Estimates, from a fitted model

For each compound: ML-estimated enthalpy of formation [eV atom⁻¹]; ML-estimated atomic volume [Å³]
monoclinic Sn2ThO6 [C2/m] = -2.7 13.64
AcSr2N2Cl = -1.6 22.9
MoNa3Tl6Pu3Cl20 = -1.8 28.7
Ba2UO5 = -3.4 17.72
U4Pb = -0.05 23.5
orthorhombic U2SO7 [Pmn2_1] = -2.7 15.14
Zr5Th = -0.07 24.6
BiPaO4 = -2.9 13.85